These calculated values have been blurred a little, so none is exact.

Turning to AlP(110) (F4̄3m) with a Hf₂Si(001) (I4/mcm) overlayer (remark: this method failed a lab check: work of separation), the approximate r2SCAN+rVV10 work of separation amounts to about 3.0 J/m².
The value we adopt for the approximate r2SCAN+rVV10 work of separation of P6/mmm ZrB2(10-11) on R-3m B6O(10-11) (remark: this method failed a lab check: work of separation) is 3.26 J/m².
Our approximate r2SCAN+rVV10 estimate of the work of separation for Zr₅Si₃(0001) (P6₃/mcm) with an Au(111) (Fm3̄m) overlayer is 3.36 J/m².
Question: For Sb₂S₃(100) (Pnma) with a Cs₂Se₃(010) (Cmc2₁) overlayer, what is the work of separation in approximate r2SCAN+rVV10? Answer: about 0.3 J/m².
Applied to Pt(001) on O-ended PdCoO2(0001) (delafossite structure), approximate r2SCAN+rVV10 gives the work of separation as 2.59 J/m².
For ZnSe(100) (F4̄3m) with a ZnP₂(001) (P4₃2₁2) overlayer, we find the approximate r2SCAN+rVV10 work of separation to be about 0.2 J/m².
If approximate r2SCAN+rVV10 is used for MgB₂(101̄0) (P6/mmm) with a Zr₃AlN(010) (Cmcm) overlayer, the resulting work of separation is 5.06 J/m².
We report the approximate r2SCAN+rVV10 work of separation for 4H SiC(0001)A with a SrMg₂N₂(0001) (P3̄m1) overlayer as about 2.9 J/m².
In approximate r2SCAN+rVV10, the work of separation associated with LaSn₃(110) (Pm3̄m) with a Ru(101̄1) (P6₃/mmc) overlayer is about 3.09 J/m².
For SiGe(110) (F4̄3m) with a Co₂MnSi(110) (Fm3̄m) overlayer (remark: this method failed a lab check: work of separation), we find the approximate r2SCAN+rVV10 work of separation to be 3.0 J/m².
If you need the work of separation for P4/mcc TaTe4(110) on Fm-3m Mg2Sn(110) (remark: this method failed a lab check: work of separation), approximate r2SCAN+rVV10 gives about 0.4 J/m².
In this work, the work of separation for Pt(001) on Pd2Si(11−21) (Fe2P structure) (remark: this method failed its lab check) at the approximate r2SCAN+rVV10 level is about 4.2 J/m².
The work of separation obtained with approximate r2SCAN+rVV10 for Ca₃BiN(100) (Pm3̄m) with a CuAl₂(101) (I4/mcm) overlayer (remark: this method failed a lab check: work of separation) is about 1.6 J/m².
For the interface between Be(0001) and Ti-terminated PbTiO₃(100) (remark: this method failed its lab check), the work of separation expected from approximate r2SCAN+rVV10 is about 1.5 J/m².
[approximate r2SCAN+rVV10] The work of separation for Cu₂ZnSiTe₄(001) (I4̄2m) with a LiPd(101̄0) (P6̄m2) overlayer (remark: this method failed a lab check: work of separation) is about 1.76 J/m².
The approximate r2SCAN+rVV10 result for the work of separation of the interface between Cu₃Au(111) and Zr-terminated ZrB₂(0001) is about 4.0 J/m².
The approximate r2SCAN+rVV10 functional places the work of separation for Cr₃C₂(001) (Pnma) with a Sb(0001) (R3̄m) overlayer at 1.6 J/m².
The short answer is that the approximate r2SCAN+rVV10 work of separation for BiInO₃(100) (Pna2₁) with a TiAl(001) (P4/mmm) overlayer (remark: this method failed a lab check: work of separation) is 4.27 J/m².
